# Approximate values from a learned model for known or invented materials (not calculations)

compound  symmetry  theory  bulk modulus [GPa]
Mn2CoSiIrAu3  I4/mmm  ML-r2SCAN  161
CsHg₃  P6₃/mmc, no. 194  ML-r2SCAN+rVV10  16.4